Throughout this document, values are a machine-learned model's estimates of what the named functional would produce, not calculations or measurements. Some random noise has been added.

What does ML-predicted HSE06 give for the binding energy of a substitutional Cr atom directly beside an extra Cl atom between lattice sites in silicon (remark: all defects neutral)? 2.01 eV.
Going by ML-predicted HSE06, the neutral binding energy (referenced to the two isolated neutral defects, positive if pairing is favoured) for the N interstitial and the Ag_i defect side by side in Cu2O (Pn-3m) should be 2.96 eV.
ML-predicted r2SCAN dopant segregation energy (positive if the dopant prefers the semiconductor interior to every interface site) for B at a site normally held by Si at the junction of amorphous Al0.6Si0.4O1.7 and Si(001) (remark: an idealized interface; a learned potential made the glass): 0.1 eV.
Q: What is the ML-predicted HSE06 trapping energy (energy released when the neutral cluster binds one more neutral interstitial) for the complex formed when an interstitial Pt atom joins a vacancy decorated with three S on adjacent substitutional sites in Ge? A: about 2.02 eV.
Entry for WSe2 (P63/mmc) containing the V_W defect and the Ti_i defect as nearest neighbours: ML-predicted HSE06 neutral binding energy (referenced to the two isolated neutral defects, positive if pairing is favoured) = about 5.4 eV.
[ML-predicted HSE06] The sequential binding energy (energy with which the preformed neutral cluster holds one further neutral interstitial) for the F_i defect trapped by a single B3V defect in silicon is 3.6 eV.
As for Mn at an interstitial site at the SiGe(001) face beneath a layer of Hf5Ge3 (remark: an idealized interface), the interface segregation energy (lowest-energy interface site minus semiconductor bulk site) with ML-predicted r2SCAN comes out at -2.4 eV.
The ML-predicted HSE06 value of the binding energy (energy released when two neutral defects form a neutral pair) for a defect pair in zinc-blende ZnS with Ca on the Zn sublattice next to a single Zn interstitial is 0.8 eV.
